Machine-learning estimates, not calculations

Pm-3m LaZn(110)/Cmcm Pd3Te2(010) junction / ML-estimated r2SCAN+rVV10 / work of separation W_sep 2.34 J m⁻²
P6/mmm TaB2(10-12) on R-3m RbLaS2(10-14) / ML-estimated r2SCAN+rVV10 (remark: this method failed a lab check: work of separation) / work of separation W_sep 1.48 J m⁻²
Fm-3m silver(100)/I4/mmm Ba2ZrO4(001) junction / ML-estimated r2SCAN+rVV10 (remark: this method failed a lab check: work of separation) / work of separation W_sep 0.73 J m⁻²
Pm-3m lanthanum tristannide (110)/P4/nmm thorium oxyselenide (001) junction / ML-estimated r2SCAN+rVV10 (remark: this method failed a lab check: work of separation) / work of separation W_sep 0.76 J m⁻²